Approximate values from a learned model for real and hypothetical materials

According to ML-DFT (r2SCAN), Au3O2(BO3)2 in P21/c, no. 14 has a bulk modulus (K) of 55 GPa. At the ML-DFT (r2SCAN) level, LiSiIn2 in Cmcm, no. 63 shows a bulk modulus (K) of 46 GPa. According to ML-DFT (r2SCAN), Nb2InN in R-3m, no. 166 has a bulk modulus (K) of 166 GPa. According to ML-DFT (r2SCAN), Ag2PdSn in F-43m, no. 216 has a bulk modulus (K) of 117 GPa. According to ML-DFT (r2SCAN), CuMnF5 in C2/c, no. 15 has a bulk modulus (K) of 53 GPa. At the ML-DFT (r2SCAN) level, NbScAl in P-62m shows a bulk modulus (K) of 108 GPa. At the ML-DFT (r2SCAN) level, Y5V2Zn in I4/mcm, no. 140 shows a bulk modulus (K) of 49 GPa. According to ML-r2SCAN+U, SrBiMnSbO6 in Pc, no. 7 has a bulk modulus (K) of 119 GPa. According to ML-DFT (r2SCAN), Ca12NbV4Sn3 in Cmcm, no. 63 has a bulk modulus (K) of 36 GPa. At the ML-DFT (r2SCAN) level, CaAl2TeO8 in Cm, no. 8 shows a bulk modulus (K) of 122 GPa. According to ML-DFT (r2SCAN), Sc5TiGa6 in C2/m, no. 12 has a bulk modulus (K) of 88 GPa. According to ML-DFT (r2SCAN), Ca3AuIn3Ge2 in P-62m, no. 189 has a bulk modulus (K) of 59 GPa.